Surrogate-model predictions

We ran surrogate r2SCAN on the interstitial W atom with charge +6 in In2O3 (bixbyite) and found that its rate-limiting migration barrier is 1.85 eV.
We ran ML-estimated HSE06 on the Lu_Hf-P_Hf complex in monoclinic HfO2 and found that its charge-conserving binding energy for Lu_Hf(-1) + P_Hf(-3) → Lu_Hf–P_Hf(-4) is -0.38 eV.
When a complex of a scandium atom occupying a hafnium site and a missing hafnium atom in HfZrO4 (space group Pc) (an ordered alloy) is calculated with ML-predicted HSE06, the complex binding energy for total charge 0 is 0.74 eV.
When arsenic substituting for silicon next to a manganese atom at an interstitial site in silicon is calculated with estimated HSE06 (remark: shallow levels aren't counted), the (+1/0) level measured from the valence band maximum is 0.86 eV.
We ran surrogate r2SCAN on Ti interstitial [0] in MgO (rock-salt) and found that its rate-limiting migration barrier is 0.72 eV.
We ran ML-predicted r2SCAN on Ag migration by the interstitial mechanism in LaAlO3 (space group R-3c) (rhombohedral, charge 0) and found that its migration barrier is 1.26 eV.
When the Ga_Ca-Si_Ca pair in fluorite CaF2 is calculated with ML-estimated HSE06, the complex binding energy, Ga_Ca(+1) + Si_Ca(0) → Ga_Ca–Si_Ca(+1) is 1.09 eV.
When the nearest-neighbour pair of Zr occupying one Mo site and the C_S substitutional defect in bulk 2H-MoS2 is calculated with ML-estimated HSE06, the binding energy (positive if they attract) (C_S(0) + Zr_Mo(-2) + h⁺ → C_S–Zr_Mo(-1)) is 0.6 eV.
We ran estimated r2SCAN on Pt on interstitial sites, q = 0 in SnO2 (rutile) and found that its hopping barrier for long-range diffusion is 0.88 eV.
When the Al_Zn-Cr_i complex in wurtzite ZnO is calculated with ML-predicted HSE06, the binding energy (positive if they attract) (Al_Zn(+1) + Cr_i(+2) → Al_Zn–Cr_i(+3)) is -1.11 eV.
When a complex of the Be_W substitutional defect and Zn substituting for W at nearest-neighbour separation in 2H-WS2 (space group P63/mmc) is calculated with ML-HSE06, the binding energy (positive if they attract) (Be_W(-1) + Zn_W(-1) → Be_W–Zn_W(-2)) is 0.53 eV.
When a nearest-neighbor pair of a C interstitial and Ga replacing a Ti atom in rutile TiO2 is calculated with estimated HSE06 (remark: shallow levels aren't counted), the thermodynamic +1/0 level above the valence band is 2.42 eV.
We ran surrogate HSE06 on interstitial Li beside substitutional Sn on the Ga sublattice in beta-Ga2O3 (space group C2/m) and found that its binding energy (positive if they attract) (Sn_Ga(+1) + Li_i(+1) + 2 e⁻ → Sn_Ga–Li_i(0)) is -0.27 eV.
We ran ML-r2SCAN on diffusing He interstitials carrying total charge 0 in zinc-blende ZnTe and found that its activation energy for migration is 0.61 eV.
We ran surrogate HSE06 on a complex of the Zr_Si substitutional defect and a single Te atom replacing O at nearest-neighbour separation in sinoite (Si2N2O) and found that its Fermi-level-dependent binding energy at mid-gap is 0.64 eV.
We ran surrogate r2SCAN on the 0 state of Te_F–V_F pair in orthorhombic YF3 and found that its migration barrier is 1.72 eV.
When the Si_Se–V_Se complex in the +2 charge state in zinc-blende ZnSe is calculated with estimated HSE06, the energy barrier for diffusion (excluding formation) is 1.59 eV.
When substitutional hafnium on the zirconium sublattice paired with sodium at a zirconium site in monoclinic ZrO2 is calculated with ML-HSE06 (remark: shallow levels aren't counted), the energy of the -1/-3 transition above the valence band top is 1.63 eV.
We ran ML-estimated HSE06 on Ga at a C site next to substitutional Te on the C sublattice in 3C-SiC (space group F-43m) and found that its fixed-charge binding energy for Ga_C(+1) + Te_C(+2) → Ga_C–Te_C(+3) is -0.23 eV.
We ran ML-estimated HSE06 on Sb on Al's site next to Ti on Al's site in α-Al2O3 (space group R-3c) (remark: shallow levels aren't counted) and found that its +3/+2 thermodynamic level (from VBM) is 3.14 eV.
When Y at a site normally held by Al with Ga on the N sublattice as its nearest neighbour in 2H-AlN is calculated with surrogate HSE06, the equilibrium binding energy at the conduction band's bottom is 0.31 eV.
When the Na_Ga-V_Zn complex in crystalline InGaZnO4, with Ga and Zn ordered in rows is calculated with ML-HSE06, the complex binding energy for total charge -1 is 1.53 eV.
We ran ML-HSE06 on a complex of N replacing a P atom and Nb on the In site in cubic InP (space group F-43m) and found that its energy released by the reaction N_P(0) + Nb_In(+1) → N_P–Nb_In(+1) is 0.14 eV.
We ran ML-predicted HSE06 on the first-neighbour pair formed by the Mn_i defect and a single Hf atom replacing Ga in zinc-blende GaP (remark: shallow levels aren't counted) and found that its transition level above valence band (+2/+1) is 0.87 eV.